Rough figures, taken from calculations and perturbed at random.

According to approximate r2SCAN, the transition level above valence band (-3/-4) for N on O's site next to a vacancy of Y in cubic Y2O3 (Ia-3) (remark: N_O–v_Y(-4) may not be converged) equals about 3.02 eV.
The lowest energy found relative to the nearest pair (charge -1, 4.05 Å apart) for the fluorine–carbon complex (F_O–C_O) in m-ZrO2, according to approximate r2SCAN, is 0.17 eV.
The approximate HSE06 result for the transition level above valence band (-3/-4) of a silicon monovacancy in 4H-SiC (remark: v_Si(-4) may not be converged; v_Si can rearrange into a lower defect) is about 2.9 eV.
With approximate r2SCAN+rVV10 with HSE06 band edges, the hole barrier from the lower sheet into the upper for MgAl2Se4 on WS2 (remark: this method failed a lab check: barrier for holes) is -0.92 eV.
What does approximate HSE06 + spin-orbit coupling give for the electron barrier from the first layer into the second of the SiGe (Ge fraction 0.6875)/silicon heterojunction, (001) orientation, at the in-plane lattice constant of Si0.5Ge0.5? -0.29 eV.
